Estimated by a model fitted to DFT

Crystal; Space group; System; Functional; Result
SiC; F-43m; vacancy-mediated In diffusion, 3C, on C's site, paired with a vacancy of C, charge +3; surrogate r2SCAN; kinetic barrier to long-range diffusion 6.56 eV
wurtzite ZnO; -; Te_O-V_O pair in charge state 0; ML-predicted HSE06; energy barrier for diffusion (excluding formation) 2.92 eV
ZrO2; P21/c; vacancy-mediated Mn diffusion, monoclinic, on Zr's site, paired with a vacancy of Zr, charge -3; surrogate HSE06; diffusion barrier 2.95 eV
AlAs; -; interstitial Sn atoms carrying total charge +1, zinc-blende; estimated r2SCAN; long-range migration barrier 1.26 eV
GeO2; -; Co_i with charge 0, α-quartz; estimated r2SCAN; kinetic barrier to long-range diffusion 0.4 eV
bulk 2H-WSe2; -; mobile interstitial S, q = +1; ML-predicted r2SCAN; diffusion barrier 1.07 eV
Ta; Im-3m; Cd_Ta with a neighbouring V_Ta, bcc; surrogate r2SCAN; migration energy 1.08 eV
HfSiO4; -; Ru atom at an interstitial site, q = 0, zircon-type; estimated r2SCAN; kinetic barrier to long-range diffusion 0.83 eV
ZnSe; -; interstitial Ru atoms in charge state +2, zinc-blende; ML-HSE06; migration energy 1.23 eV
α-Al2O3; -; interstitial Mn [+2]; surrogate r2SCAN; activation energy for migration 3.42 eV
Ga2O3; C2/m; Pd migration by the interstitial mechanism, β-phase, charge +2; estimated HSE06; hopping barrier for long-range diffusion 0.84 eV
zinc-blende GaP; -; I_P + V_P complex carrying total charge -3; ML-HSE06; migration enthalpy 3.41 eV
Sc2O3; -; interstitial Ge atoms with charge +2, bixbyite; surrogate r2SCAN; migration enthalpy 1.69 eV
anatase TiO2; -; Ge interstitial in the 0 charge state; ML-estimated r2SCAN; migration energy 0.97 eV
ZnTe; F-43m; Hf substituting Zn and migrating via a Zn vacancy carrying total charge -2, zinc-blende; ML-predicted r2SCAN; migration barrier 1.53 eV
NiSi; -; Cu_Si bound to a nearest-neighbour Si vacancy, orthorhombic; ML-r2SCAN; energy barrier for diffusion (excluding formation) 1.68 eV
wurtzite AlN; -; +1 state of the interstitial B atom; ML-estimated r2SCAN; migration energy 1.3 eV
GaSb; F-43m; W(Ga) diffusing via V(Ga) [0], zinc-blende; ML-predicted HSE06; hopping barrier for long-range diffusion 1.99 eV
Y3Al5O12; -; As_int in the +5 charge state, garnet; ML-estimated r2SCAN; energy barrier for diffusion (excluding formation) 1.73 eV
BeO; P63mc; Bi migration by the interstitial mechanism, wurtzite, charge +3; ML-HSE06; migration barrier 2.14 eV
CdTe; -; P in interstitial configuration with charge +3, zinc-blende; ML-estimated HSE06; migration barrier 1.03 eV
Si3N4; P63/m; interstitial Mn diffusion, β-phase, charge +1; surrogate r2SCAN; rate-limiting migration barrier 0.2 eV
polar orthorhombic HfO2; -; interstitial B atoms in the -3 charge state; estimated r2SCAN; migration enthalpy 1.35 eV
silicon; -; Ru_i in charge state +1; surrogate HSE06; migration barrier 0.92 eV
LiTaO3; -; Te(O) diffusing via V(O) with charge 0, rhombohedral; ML-HSE06; rate-limiting migration barrier 4.12 eV
WC-type TaN; -; Ni on the N site paired with a N vacancy; ML-estimated r2SCAN; energy barrier for diffusion (excluding formation) 4.8 eV
SnO2; P42/mnm; +3 state of Nb in interstitial configuration, rutile; estimated r2SCAN; migration barrier 1.55 eV
SiGe; F-43m; O migration by the interstitial mechanism, ordered zinc-blende, charge -2; estimated r2SCAN; migration barrier 1.76 eV
La2O3; P-3m1; Sc migration by the interstitial mechanism, hexagonal, charge +3; ML-predicted r2SCAN; migration barrier 1.4 eV
CaF2; Fm-3m; S migration by the vacancy mechanism, fluorite-type, on F's site, paired with a vacancy of F, charge +2; estimated r2SCAN; migration barrier 1.71 eV
TiC; Fm-3m; Ru_C–V_C complex, rock-salt; ML-predicted r2SCAN; hopping barrier for long-range diffusion 4.91 eV
InGaAs2; P-4m2; Mo_i(+4), ordered zinc-blende; surrogate r2SCAN; long-range migration barrier 1.41 eV